Values estimated by a neural network for possibly hypothetical materials (not calculations):

Formula & Symmetry & Functional & Bulk elastic modulus [GPa] \\
\hline
K4MgI6 & Im-3m & ML-r²SCAN+rVV10 & 14.4 \\
Co3Cu & R-3m & ML-DFT-r2SCAN & 202 \\
GdFe6Al6 & Immm & ML-DFT-r2SCAN & 121 \\
TiMn2Ge & Cmcm & ML-DFT-r2SCAN & 96 \\